ML-r2SCAN meta-GGA gives BaSrHf₂Zr₂O₁₀ [C2/c] a m_h* (DOS) of 6.0 m₀.

ML-r2SCAN+rVV10 predicts that Rb₂Hf₄In₂SnSb₂S₁₇ [P1] has an atomization energy per atom of 4.62 eV per atom.

ML-r2SCAN+rVV10 predicts that SrCuRhO₂Se [Cmcm] (calculated at 300 K) has a percentage share of four-phonon interactions in the scattering of heat-conducting phonons of 13.0.

ML-r2SCAN meta-GGA gives Ag₃SF [R3] a maximum thickness-mode electromechanical coupling coefficient k_t² of 8.79 %.

ML-r2SCAN+rVV10 shifted to the HSE06 gap predicts that Li₄Sn₅S₁₂ [P1̄] has a zero-frequency electronic refractive index of 2.45.

ML-r2SCAN and r2SCAN+rVV10 gives SbAs₃NO₄F₉ [P1̄] a lattice contribution to the permittivity ε_latt of 2.32.

ML-r2SCAN meta-GGA gives Ba₂La₄Al₂CdO₁₂ [P1̄] an atomization energy per atom of 6.23 eV per atom.

ML-r2SCAN+rVV10 predicts that a-Hf-Sc-Zr-O-N (cation ratio Hf:Sc:Zr = 54:24:22, N/(N+O) = 0.49) (remark: a learned potential made the glass) has a mean cation coordination number of 5.77.

ML-r2SCAN+U gives Sr2GdMnO6 [I4/mmm] a Debye temp. of 466 K.

ML-r2SCAN meta-GGA predicts that Y11Mn2B3C13 [I-4m2] has an absorption cross section per particle volume (C_abs/V) for a small sphere immersed in water, 400 to 700 nm of 14.8 μm²/μm³.

ML-r2SCAN+rVV10 gives NaCl-type HoS(100) deposited on tetragonal AgInS₂(101) a shortest film–substrate distance of 2.68 Å.

ML-r2SCAN meta-GGA predicts that Al₃Ag [I4/mmm] has a Fermi-level density of states of 0.339 per eV per atom.

ML-r2SCAN meta-GGA gives ScFeGe [Pnma] a product of resistivity and mean free path of 35.8 ×10⁻¹⁶ Ω m².

ML-r2SCAN+U shifted to the HSE06 gap gives Pb₃Sc₂(PO₄)₄ [P2₁/c] a 589 nm birefringence of 0.0212.

ML-r2SCAN+U predicts that Bi₂FePd₃O₈ [P1̄] has a phonon free energy F_ph(298 K) of 28 meV atom⁻¹.

ML-r2SCAN meta-GGA predicts that ZrTiCGe [P3̄m1] has a dielectric loss factor ε″ at 633 nm wavelength of 18.8.